# Values estimated by a neural network for possibly hypothetical materials

With ML-r²SCAN with HSE06's shift, we obtain for non-crystalline GaSiON (21.5 at.% Ga, 20.7 at.% Si, 26 at.% O and 31.8 at.% N) (remark: a learned potential made the glass; this method failed a lab check) an estimated Tauc gap of 3.72 eV.
Calculations on tetragonal Pd6Ag2P (P41, tetragonal) with ML-DFT-r2SCAN yield a plasma frequency of 3.56 eV.
Calculations on monoclinic Mn3FeF9 (C2/c, monoclinic) with ML-r²SCAN+U and HSE06 yield an electronic permittivity of 2.46.
With ML-DFT-r2SCAN, we obtain for Ti6Cr7Ga6Ir3Rh3 (R-3m) a plasma frequency of 1.58 eV.
Calculations on La9Nd6Bi10S5 (P-3m1) with ML-r²SCAN+rVV10 (remark: 4f levels left out) yield an estimated band gap of 0.00 eV.
With ML-r²SCAN+rVV10, we obtain for NiCl2(0001) on SnO2(110) (remark: this method failed a lab check) a work of separation of 0.28 J/m².
With ML-HSE06 on a learned potential's paths, we obtain for O vacancy migration in monoclinic ferrous tungstate (FeWO4) (C2/m, monoclinic) (ion charge: -2, path: the easiest) a migration barrier of 0.74 eV.
Calculations on Ca2ScAlO5 (Pnma) with ML-DFT-r2SCAN yield a mean electron effective mass of 0.98 m_e.
With ML-DFT-HSE06, we obtain for a Mg interstitial in monoclinic Sr5MgTe6 (C2/m, monoclinic) (remark: further charges may be stable) a transition level above valence band (+1/0) of 2.25 eV.
With ML-r²SCAN with HSE06 band edges, we obtain for the TiCu2Al–O-terminated diamond(001) interface (remark: this method failed a lab check) an electron barrier of 3.09 eV.
Calculations on tetragonal LaNi4In6 (I-42m, tetragonal) with ML-DFT-r2SCAN yield a shear modulus of 51 GPa.
With ML-r²SCAN+rVV10, we obtain for bilayer HfNI (group 59) (remark: this method failed a lab check) a work of separation of 0.277 J/m².